ML-r2SCAN gives a Rh3Ti gate on a-HfO2 (remark: a learned potential made the glass; this method failed a lab check) a Φ_m,eff of 4.39 eV.
ML-HSE06 gives ZnZrF6 in Fm-3m an estimated bandgap energy of 8.50 eV.
ML-r2SCAN gives amorphous SiO2-Sc2O3-Ta2O5-Al2O3 (18.4 mol% Sc2O3, 5.1 mol% Ta2O5 and 3.2 mol% Al2O3, balance SiO2) (remark: a learned potential made the glass) a formation energy of -3.12 eV atom⁻¹.
ML-r²SCAN+rVV10 with HSE06 band edges predicts that a L12 ScRh3 (110)/orthorhombic Ca2Ge (011) Schottky contact (remark: this method failed a lab check) has an n-type Schottky barrier of 0.60 eV.
ML-HSE06 predicts that oxygen on the fluorine site (O_F) in monoclinic Ba2Pb4O9F2 in C2/m (remark: further charges may be stable) has a (1+/0) defect level above the top of the valence band of 0.89 eV.
ML-r2SCAN predicts that Sn4CrPd15 in P4/mmm has an estimated bandgap energy of 0.00 eV.
ML-r2SCAN gives rhombohedral K7Pd6Te12I in R3m (temperature: 300) an average lattice thermal conductivity κ_L at 300 K without isotope scattering (Boltzmann transport equation, r2SCAN) of 0.46 W/(m·K).
ML-PBEsol gives tetragonal Hf3SbAs2Pt18 in P4/mmm a K_0 of 230 GPa.
ML-HSE06 gives triclinic Rb6Be8O11 in P1 an estimated bandgap energy of 4.87 eV.
ML-HSE06 predicts that triclinic C28H30MnN4O8 in P-1 has an estimated bandgap energy of 2.81 eV.
ML-r2SCAN predicts that a crystalline Ti3V gate on a-HfO2, with 4.5 O/nm² at the interface (remark: a learned potential made the glass; this method failed a lab check) has a Φ_m,eff of 3.64 eV.
ML-HSE06+SOC gives the Al0.125Ga0.875As0.75Sb0.25/GaAs heterojunction on InP(001) (remark: this method failed a lab check) a conduction band offset (GaAs relative to Al0.125Ga0.875As0.75Sb0.25) of -0.15 eV.
an ML model of a dielectric-dependent hybrid+SOC predicts that the AgNbO3/Sr0.5Pb0.5Zr0.25Sn0.75O3 heterojunction on KNb0.25Sb0.75O3(001) (remark: this method failed a lab check) has a conduction band offset (Sr0.5Pb0.5Zr0.25Sn0.75O3 relative to AgNbO3) of 1.92 eV.
ML-r2SCAN predicts that rhombohedral SrGeF6 in R-3 has a hole eff. mass of 16.1 m₀.
ML-r²SCAN+rVV10 predicts that amorphous Se48Y35S17 (remark: a learned potential made the glass) has a Young's modulus of 50.3 GPa.
ML-r2SCAN gives a Rh3Ca gate on a-SiO2 (remark: a learned potential made the glass; this method failed a lab check) a Φ_m,eff of 3.34 eV.